ML estimates for real and hypothetical materials (not calculations).

Compound; Symmetry; Method; Interband part of Im ε(ω) at a photon energy of 1.25 eV
Y3Te2O; C2/m; ML-r2SCAN+rVV10; 14